Machine-learning estimates, not calculations

crystal	symmetry	case	functional	remark	result
α-quartz SiO2	P3221	K on Si's site next to Sn on Si's site	ML-predicted HSE	-	binding energy for (K_Si–Sn_Si)²⁺ formed from K_Si⁺ + Sn_Si⁰ + h⁺ (> 0 is attractive) 0.84 eV
4H-SiC	-	Na–Sc defect pair (Na_i–Sc_C)	ML-predicted HSE	-	binding energy for (Sc_C–Na_i)²⁺ formed from Sc_C⁺ + Na_i⁺ (> 0 is attractive) 0.31 eV
HfO2	Pca21, no. 29	P–As defect pair (P_Hf–As_O)	surrogate HSE	-	binding energy for neutral defects (> 0 is attractive) 3.94 eV
beta-Ga2O3	C2/m	Ta on Ga's site next to W on Ga's site	ML-HSE	shallow levels aren't counted	(2+/+) defect level above the top of the valence band 3.2 eV